Approximate values from a learned model for known or invented materials

1. Si<sub>2</sub>InAs (I-42d), vacancy-mediated As self-diffusion, path: the easiest: ML-HSE06 on a learned potential's paths barrier height for migration 1.9 eV
2. intermetallic Zr<sub>6</sub>Mg<sub>7</sub>Ca<sub>16</sub> (Cm), Ca diffusing interstitially, path: the easiest: ML-r²SCAN on a learned potential's paths barrier height for migration 0.3 eV